SnMg3O(110) in Pm-3m; ML-r2SCAN+rVV10; ionization potential: 2.98 eV
AlCo3O4F(101) in I4/mcm; ML-r²SCAN; ionization potential: 4.86 eV
Ba4Si3S9(010) in P-1; ML-r2SCAN+rVV10; ionization potential: 4.45 eV
Fr2XeF6 in Cmce, (100) surface; ML-r²SCAN; ionization potential: 6.21 eV
NbAlNi2O6(11-1) in P2_1/c; ML-r²SCAN; ionization potential: 6.18 eV
As2S3(100) in Pnma; ML-r2SCAN+rVV10; ionization potential: 5.64 eV
Ge3N4(310) in I-43d; ML-r2SCAN+rVV10; ionization potential: 5.45 eV
ZnCdPBr(011) in I2_12_12_1; ML-r²SCAN; ionization potential: 5.76 eV